Approximate values: calculated results with some random noise added.

The approximate r²SCAN value of the E$_{m}$ in the (1 0 0) plane (upper bound) for In migration by the vacancy mechanism in HfO2 (P21/c, monoclinic, on Hf's site, paired with a vacancy of Hf, charge -5) (remark: The guest and the vacancy have formal charges of one sign, so they may repel, and be kept together only by the definition) is 2.7 eV.
What does approximate r²SCAN give for the upper-bound estimate of the three-dimensional migration energy barrier of Hf migration by the vacancy mechanism in Al2O3 (C2/m, θ-phase, on Al's site, paired with a vacancy of Al, charge -2)? about 3.5 eV.
Using approximate r²SCAN, we find that the E$_{m}$ in the (0 1 0) plane (upper bound) for boron hopping between interstitial positions in ordered ferroelectric Hf$_{0.5}$Zr$_{0.5}$O$_{2}$ (q=-1) is 1.49 eV.
The approximate r²SCAN upper-bound estimate of the three-dimensional migration energy barrier for arsenic hopping between interstitial positions in 4H-carborundum (q=+3) is about 2.72 eV.
Note on vacancy-assisted diffusion of substitutional aluminum on hafnium sites in polar orthorhombic hafnium dioxide (q=-5) (remark: The guest and the vacancy have formal charges of one sign, so they may repel, and be kept together only by the definition): E$_{m}$ in the (0 1 0) plane (upper bound) with approximate r²SCAN is about 2.13 eV.
For vacancy-assisted diffusion of substitutional sulfur on oxygen sites in rhombohedral lithium metatantalate (q=+2) (remark: The lowest form's or the saddle's largest moves, in the smaller cell and then in HSE06, add up to over 0.8 Å, so HSE06's value is less sure), the approximate r²SCAN upper-bound estimate of the three-dimensional migration energy barrier is about 2.09 eV.
According to approximate r²SCAN, the upper-bound estimate of the three-dimensional migration energy barrier for carbon hopping between interstitial positions in zircon-type ZrSiO$_{4}$ (q=-2) equals about 1.78 eV.
We report the approximate r²SCAN upper-bound estimate of the three-dimensional migration energy barrier for Cr migration by the interstitial mechanism in YF3 (Pnma, orthorhombic, charge 0, unpaired electrons: 4) as about 0.93 eV.
If you need the upper-bound estimate of the three-dimensional migration energy barrier for Hf migration by the interstitial mechanism in MoS2 (P63/mmc, bulk 2H, charge 0) (remark: In r2SCAN a form with the displaced host atom further from the guest, or the host further rearranged, lies up to 0.3 eV below the lowest compact form; If the spin changes on the way, to 2 unpaired electrons, the barrier in r2SCAN could be as low as 1.14 eV), approximate r²SCAN gives 2.42 eV.
Next is chromium hopping between interstitial positions in monoclinic hafnium dioxide (q=+3, unpaired electrons: 3), where approximate r²SCAN puts the upper-bound estimate of the three-dimensional migration energy barrier at about 3.1 eV.
Result for Zr migration by the vacancy mechanism in Al2O3 (C2/m, θ-phase, on Al's site, paired with a vacancy of Al, charge -2), approximate r²SCAN level, upper-bound estimate of the three-dimensional migration energy barrier: 4.3 eV.
Result for platinum hopping between interstitial positions in 4H-carborundum (q=+2), approximate r²SCAN level, upper-bound estimate of the three-dimensional migration energy barrier: 2.81 eV.
For the upper-bound estimate of the three-dimensional migration energy barrier of vacancy-assisted diffusion of substitutional ruthenium on nickel sites in orthorhombic nickel monosilicide, approximate r²SCAN yields about 3.06 eV.
